Crystal, Theory, Remark, Predicted Tauc gap [eV]
non-crystalline Sb51Se27Te22, ML-r2SCAN with HSE06's shift, a learned potential made the glass; this method failed a lab check, 0.64
amorphous Al67C20Si13 oxynitride with 36% N, ML-r2SCAN with HSE06's shift, a learned potential made the glass; this method failed a lab check, 4.72
"non-crystalline Al2O3-ZrO2-SiO2 (27.1 mol% ZrO2 and 22.6 mol% SiO2, balance Al2O3)", ML-r2SCAN with HSE06's shift, a learned potential made the glass; this method failed a lab check, 5.64
"non-crystalline La2O3-HfO2-MgO (37.1 mol% HfO2 and 20 mol% MgO, balance La2O3)", ML-r2SCAN with HSE06's shift, a learned potential made the glass; this method failed a lab check, 5.26
non-crystalline Ta45S45Si10, ML-r2SCAN with HSE06's shift, a learned potential made the glass; this method failed a lab check, 2.49
"non-crystalline Al2O3-B2O3-P2O5-SiO2 (10.5 mol% B2O3, 10.5 mol% P2O5 and 9.5 mol% SiO2, balance Al2O3)", ML-r2SCAN with HSE06's shift, a learned potential made the glass; this method failed a lab check, 6.21
amorphous Si48Al26Ge26 oxide, ML-r2SCAN with HSE06's shift, a learned potential made the glass; this method failed a lab check, 5.40
amorphous C76Ta24 oxide, ML-r2SCAN with HSE06's shift, a learned potential made the glass; this method failed a lab check, 4.87